# Machine-learning estimates

ML-r²SCAN predicts that TlPd6S2 (Imm2, #44) has a bulk elastic modulus of 118 GPa.
ML-r2SCAN+rVV10 gives AgCu2GaTe4 (Cm, #8) a bulk elastic modulus of 55 GPa.
ML-r²SCAN predicts that Sc8Ge3PS4 (Pnn2, #34) has a bulk elastic modulus of 92 GPa.
ML-r2SCAN+rVV10 predicts that CaNi5As2 (P4_2/m, #84) has a bulk elastic modulus of 145 GPa.
ML-r2SCAN+U gives GaTi3O6 (P-1, #2) a bulk elastic modulus of 125 GPa.
ML-GGA-PBEsol predicts that Ir2CrAl (I4/mmm, #139) has a bulk elastic modulus of 267 GPa.
ML-r2SCAN+rVV10 gives LaSb3O6 (P2_1/m, #11) a bulk elastic modulus of 43.2 GPa.
ML-r²SCAN predicts that LaPaC2 (R-3m, #166) has a bulk elastic modulus of 134 GPa.
ML-r²SCAN predicts that Mg2V4ZnCo8C6S3 (Cm, #8) has a bulk elastic modulus of 139 GPa.
ML-r2SCAN+D4 gives NbSeS (P-3m1, #164) a bulk elastic modulus of 43.0 GPa.
ML-r2SCAN+D4 gives Y2OS2 (C2/m) a bulk elastic modulus of 84 GPa.
ML-r²SCAN predicts that FeCoPd (I4mm, #107) has a bulk elastic modulus of 185 GPa.